Machine-learning estimates, not calculations

P4/mbm Nb3B2(100) on C2/c Cu6Sn5(001) by ML-predicted r2SCAN+rVV10 → separation work 3.63 J m-2
F-43m BeTe (111)B/Fm-3m Na2Se (111) by ML-predicted r2SCAN+rVV10 → separation work 0.65 J m-2
Fm-3m VH2 (111)/R-3 NiTiO3 (0001) by ML-predicted r2SCAN+rVV10 (remark: this method failed a lab check: work of separation) → separation work 1.88 J m-2
Fd-3m YRh2(110) on F-43m GaN(110) by ML-predicted r2SCAN+rVV10 (remark: this method failed a lab check: work of separation) → separation work 2.81 J m-2